Estimates for ideal, clean interfaces

With ML-estimated r2SCAN+rVV10, we obtain for a delafossite PtCoO2 (01-12)/α-Pt2Si (112) junction an interface separation energy of 2.03 J/m2.
Calculations on a trigonal TiSe2 (0001)/tetragonal FePt (101) junction with ML-estimated r2SCAN+rVV10 yield an interface separation energy of 1.03 J/m2.
With ML-estimated r2SCAN+rVV10, we obtain for an orthorhombic Ir2Si (001)/cubic Ca (111) junction an interface separation energy of 3.13 J/m2.
Calculations on a cubic ZrIr3 (111)/tetragonal Mo5Ge3 (110) junction with ML-estimated r2SCAN+rVV10 yield an interface separation energy of 4.61 J/m2.